Estimates, from a fitted model

compound | ML-estimated band-gap energy [eV]
Pr2Sc2Fe2WO12 | 2.02
Sr5TaN5 | 1.70
SnSe0.19S1.81 | 1.94
La2GaAgS5 | 2.29
ScK0.4Rb0.6Te2 | 1.58
Rb4PbI6 | 3.24
Li2Ge0.85Si0.15O3 | 6.02
CuIn0.6Al0.4Se2 | 1.50
BaHgSi0.01Ge0.99S4 | 3.12
Rb0.07Cs0.93PbI3 | 1.85
Ca0.2Pb0.8BiO2Br | 2.62
Cs2ZnGe3Te7.2Se0.8 | 1.09
Ni5MgO6 | 3.91
Ba0.31Sr1.69ZnWO6 (I4/m) | 3.64
Gd2SeS2 | 2.64
Cu1.4Ni0.6MgO4 | 1.08
Ga6Ag2O13 | 2.25
AsN0.4P0.6 | 1.00
Sr6Al4Ga14O33 | 4.85
K0.03Rb0.97Cd4As3 | 0.46
NdIO | 4.45
MgSiInN3 | 3.44
La0.9Gd0.1PO4 | 7.65
MnAgPS4 | 2.55